# Machine-learning estimates for known or invented materials

When LuGa3O6 [P21/c] is calculated with ML-r²SCAN+U+rVV10, the estimated band gap Eg is 3.61 eV.
We ran ML-r2SCAN on BaBe2Ge2O7 [P2_12_12_1] and found that its low-frequency dielectric constant is 9.4.
We ran ML-r²SCAN+rVV10 with HSE06 band edges on the Sc(0001)/orthorhombic perovskite-type SrSnO3(001) interface and found that its n-type barrier height is -0.24 eV.
We ran ML-r²SCAN+rVV10 on CaYCuTeSe2 [Cmcm] and found that its hole mass is 0.56 m_0.
When Fe(SeO4)F [P1] is calculated with ML-r2SCAN (remark: without LO-TO splitting), the maximum zone-center phonon frequency (no LO-TO splitting) is 942 1/cm.
When K5MnSn2Br11 [I-4m2] is calculated with ML-HSE06, the high-frequency dielectric constant is 3.59.
When a (0 0 1)-oriented surface of ScTe2 [Immm] is calculated with ML-r²SCAN+rVV10, the surface energy σ is 0.41 J m-2.
When Sb in Ti at 500 K is calculated with ML-r2SCAN, the free energy of solute segregation to grain boundaries is -0.32 eV.
We ran ML-r²SCANh on Li2SiSe3 [Cc] and found that its low-frequency dielectric constant is 7.2.
We ran ML-r²SCAN+rVV10 with HSE06 band edges on tetragonal LaCuOS(102) grown on tetragonal ZnCN2(110) and found that its VBO (LaCuOS − ZnCN2) is 1.96 eV.
When V_Co migration in La2CoNi [R3m] (path: the easiest) is calculated with ML-r²SCAN on a learned potential's paths, the migration energy is 1.11 eV.
When the Mo–W exchange defect in WMoRuPt [P2/m] (charge: 0) is calculated with ML-r2SCAN, the defect formation energy E_form of a closely spaced antisite pair is -0.27 eV.
We ran ML-r2SCAN on the (100) surface of BaSrIn2Se5 [Pbca] and found that its surface energy σ is 0.44 J m-2.
We ran ML-r²SCAN with hybrid band edges on amorphous Sc0.7Ca0.3O1.35 deposited on 4H-SiC (remark: a learned potential made the glass; this method failed a lab check) and found that its conduction-band offset ΔEc (barrier for electrons) is 0.37 eV.
We ran ML-r2SCAN on Hf3Al3B4C7 [P321] and found that its room-temperature resistivity is 22.3 μΩ-cm.
When Zr2S2BrO12 [Pc] is calculated with ML-r²SCAN+U and HSE06, the high-frequency dielectric constant is 3.00.
When an As vacancy in ordered BeSiAs1.5P0.5 [C2] is calculated with ML-r²SCAN with HSE06 band edges (remark: further charges may be stable), the acceptor ionization energy (0/-) is 1.33 eV.
We ran ML-r²SCAN+rVV10 on LaAgGeTe3 [P2_1/m] and found that its me* is 0.44 m_0.
When Sr2LaAsO6 [P1] is calculated with ML-r2SCAN, the estimated band gap Eg is 4.06 eV.
When a (10-11)-oriented surface of V2SiC [P6_3/mmc] is calculated with ML-r2SCAN, the E_vac − EF is 4.16 eV.
We ran ML-HSE06 on a learned potential's paths on V_Na migration in Ruddlesden–Popper NaPrTiO4 (ion charge: 2, path: the easiest) and found that its migration energy is 0.58 eV.
We ran ML-HSE06 + SOC on the In0.8125Al0.1875As0.5Sb0.5/GaSb heterojunction on a (001) In0.1875Al0.8125Sb substrate (remark: this method failed a lab check) and found that its CBO (GaSb − In0.8125Al0.1875As0.5Sb0.5) is 0.28 eV.
When a (1 0 0)-oriented surface of ScVO4 (scandium vanadate) [I-4] is calculated with ML-r2SCAN, the IP is 8.15 eV.
When a (1 1 1)-oriented surface of Ga2Se5 [Pnnm] (from the bulk band edges) is calculated with ML-r2SCAN, the IP is 5.62 eV.